Ga2HfSb2 (Ibam, no. 72) | ML-r2SCAN | cohesive energy E_c: 3.68 eV per atom